# Surrogate-model predictions for possibly hypothetical materials (not simulated directly)

We ran ML-DFT-PBEsol on ordered MnNi2Sn0.4Ge0.6 in P3 and found that its intrinsic resistivity at 300 K is 40.1 uOhm cm.